Source of all values: a machine-learned model estimating the named method's output, not calculations or measurements. Some random noise has been added.

Estimated interfacial work of separation (both surfaces relaxed, impurity retained by the one that binds it more strongly) for the Mo(110)/rock salt-type ZrN(110) junction incorporating P at a dose of 4.5e14 cm^-2 (remark: this method has passed no lab check, and failed one on pairs that react) (ML-estimated r2SCAN+rVV10): about 2.7 J/m2.
Modelling CuAu(101) on rock salt-type LiF(001) with a sheet density of 1.3e15 Mn atoms per cm² trapped beneath the film (remark: not checked against measurements) with ML-estimated r2SCAN, one finds that the interfacial work of separation (both surfaces relaxed, impurity retained by the one that binds it more strongly) is 0.9 J/m².
Checked the ML-estimated r2SCAN work of separation (relaxed separated slabs minus the joined interface, per unit area, with the impurity on its preferred side) for the CuAu(101)-on-Hf-ended aluminium diboride-type HfB2(0001) interface carrying 11.8 atoms of Al per square nanometre (remark: not checked against measurements) and got 2.8 J/m2.
The predicted work of separation (relaxed, with the impurity staying on whichever surface gives the lower energy) for Ag(111) on calcium hexaboride-type YB6(111) with P at 0.77 monolayer coverage trapped beneath the film (remark: not checked against measurements), using ML-estimated r2SCAN, is 0.4 J/m².
In this work, the relaxed interfacial work of separation for the Ir(111)-on-K2NiF4-type Sr2TiO4(001) interface carrying 0.54 ML of S (remark: not checked against measurements) at the ML-estimated r2SCAN level is 0.3 J/m².
The ML-estimated r2SCAN number for the interfacial work of separation (both surfaces relaxed, impurity retained by the one that binds it more strongly) of an interface holding H at a dose of 3.5e14 cm^-2 between Y(0001) and HfO2(210) (polar orthorhombic hafnia structure) (remark: not checked against measurements) is 2.0 J/m².
Property: work of separation; system: a film of Ni(111) on VN(110) (rock salt structure) with Cl at a dose of 1.0e15 cm^-2 at the interface (remark: not checked against measurements); ML-estimated r2SCAN value: 0.74 J/m².
